Predictions of a model fitted to DFT for real and hypothetical materials (not simulated directly).

Within ML-hybrid DFT (HSE06), W₁₃Po₃S₃₁ [R3m] is found to have a predicted VBM–CBM gap of 0.99 eV.